La₂AlRh₄Ge₃ (P4̄m2); ML-r2SCAN meta-GGA; predicted band gap 0.0 eV
SiSe₂ (Ibam), substitutional P impurity at the Se site; ML-r2SCAN+rVV10 with HSE06 band edges (remark: further charges may be stable); acceptor ionization energy (0/-1) 1.5 eV
Mg₂GaPN₄ (Pmn2₁); ML-HSE06 hybrid DFT; predicted band gap 4.0 eV
Ag₃Sb/3C-SiC(110) contact; ML-r2SCAN with HSE06 band edges (remark: this method failed a lab check); n-SBH 0.6 eV